{"compound": "P63/mmc Zr(0001) on I-4 Cu2ZnGeTe4(001)", "method": "ML-r²SCAN+rVV10", "shortest film–substrate distance [Å]": 2.7}
{"compound": "Fddd RuGa₂ (001) on Pmn2₁ AgCd₂GaS₄ (100)", "method": "ML-r²SCAN+rVV10", "shortest film–substrate distance [Å]": 2.3}
{"compound": "P6/mmm AlB2(0001) on P63/mmc MgMoN2(0001), fit 3", "method": "ML-r²SCAN+rVV10", "shortest film–substrate distance [Å]": 2.4}
{"compound": "P2₁/c Ca₃WO₆ (10-1) on P3₁21 Te (10-10)", "method": "ML-r²SCAN+rVV10", "shortest film–substrate distance [Å]": 2.2}
{"compound": "Pmmn Ag₃Sn (100) on P2₁3 NiSi (110)", "method": "ML-r²SCAN+rVV10", "shortest film–substrate distance [Å]": 2.5}
{"compound": "R-3m RbSmSe₂ (0001) on I-4 Cu₂ZnSnS₄ (001)", "method": "ML-r²SCAN+rVV10", "shortest film–substrate distance [Å]": 3.1}
{"compound": "I4/mmm In (001) on Fd-3m LiGa (111)", "method": "ML-r²SCAN+rVV10", "shortest film–substrate distance [Å]": 2.8}
{"compound": "I4mm BaSrTi₂O₆ (110) [perovskite (100)] on R-3m NaLuS₂ (10-14)", "method": "ML-r²SCAN+rVV10", "shortest film–substrate distance [Å]": 2.3}